Surrogate-model predictions

When Nb₃Au (110) on an aluminum (110) substrate is calculated with surrogate r2SCAN+rVV10, the work of interfacial separation is 3.9 J/m2.
We ran surrogate r2SCAN+rVV10 on YbHg (100) on a Nb₂B₃ (010) substrate and found that its work of interfacial separation is 2.67 J/m2.